Properties predicted by machine learning (not calculations).

Calculations on Y₂CrO₆ (C2/c) with ML-r²SCAN yield an optical dielectric constant of 4.56.
Calculations on Zn2As3CrO8 (R-3m) with ML-r2SCAN+U and HSE06 yield an optical dielectric constant of 4.05.
Calculations on LaAlO₃ (Imma) with ML-r²SCAN yield an electronic contribution to the dielectric constant from r2SCAN of 4.39.
With ML-r2SCAN+U and HSE06, we obtain for CrTaO₄ (P1̄) an optical dielectric constant of 5.03.
Calculations on C32H26O6 (P-1) with ML-r²SCAN yield an electronic contribution to the dielectric constant from r2SCAN of 3.13.
Calculations on Li₃Cd₆P₃Se₇S₈ (P1̄) with ML-r²SCAN yield an electronic contribution to the dielectric constant from r2SCAN of 5.34.
With ML-HSE06, we obtain for BiScSe₃ (R3m) an optical dielectric constant of 10.3.
Calculations on InGa₃₁O₄₈ (R3) with ML-HSE06 yield an optical dielectric constant of 3.83.
Calculations on CdZnSeS (Pmn2₁) with ML-r2SCAN+U and PBEsol+U yield an optical dielectric constant of 6.35.
Calculations on Ca₃Sc₆Cd₄Ge₂O₂₀ (P1) with ML-HSE06 yield an optical dielectric constant of 3.80.
Calculations on Mn₃Al₄GaSiS₉O₄ (P1̄) with ML-HSE06 yield an optical dielectric constant of 4.19.
Calculations on LiClO₄·H₂O (C2/c) with ML-r²SCAN yield an optical dielectric constant of 2.27.
Calculations on Al₃₁VO₄₈ (R3) with ML-HSE06 yield an optical dielectric constant of 3.07.
Calculations on Na2CuF4 (P21/c) with ML-HSE06 yield an optical dielectric constant of 2.03.
Calculations on Cs₂Rb₂LaGd₃O₈ (P6̄m2) with ML-HSE06 yield an optical dielectric constant of 3.56.
Calculations on Rb₂NaLuGaF₉ (I4/m) with ML-HSE06 yield an optical dielectric constant of 2.03.